Rough figures, taken from calculations and perturbed at random

crystal & symmetry & case & theory & remark & binding energy (positive if they attract) (Fermi level at the conduction band's bottom) [eV] \\
\hline
HfO2 & Pca21 & Al on Hf's site next to Ti on Hf's site & approximate DFT-HSE06 & Al_Hf–Ti_Hf(-8) may not be converged; some electrons of Al_Hf–Ti_Hf(-8) may be the host's own & 0.43 \\